Estimates, from a fitted model

For each compound: ML-estimated Poisson's ratio; ML-estimated bulk modulus [GPa]; ML-estimated melting temperature [K]; ML-estimated volume per atom [Å³]; ML-estimated room-temperature thermal conductivity [W/(m K)]
Zr4HfO4N, 0.27 203 2542 12.8 14.1
Sb2ZnCo2Se, 0.25 95 1168 18.3 3.35
NiFeSe, 0.31 77 1178 14.5 5.7
Ca2Sr, 0.29 16.1 985 47 55
W3Pd, 0.33 301 2388 15.5 24.3
Ga2.11Pt1.89, 0.34 178 1314 15.0 17.1
PrLiS2, 0.25 53 1694 21 1.73
La2TbTaO7, 0.27 138 2454 14.4 1.07